Machine-learning estimates, not calculations

- α-Al2O3 (space group R-3c), Fe on Al's site next to Y on Al's site: surrogate HSE06 Eb (energy cost of separating the pair) for neutral pair from neutral constituents 0.17 eV
- 4H-silicon carbide, Li interstitial neighboring the Cu interstitial (Li(i)–Cu(i)): ML-HSE06 Eb (energy cost of separating the pair) for neutral pair from neutral constituents 1.8 eV
- baddeleyite-type hafnium oxide, Cu atom occupying a Hf lattice site neighboring a C atom occupying a Hf lattice site (Cu(Hf)–C(Hf)): ML-estimated HSE06 Eb (energy cost of separating the pair) for C(Hf)⁺¹ + Cu(Hf)⁰ ⇌ (C(Hf)-Cu(Hf))⁺¹ 1.38 eV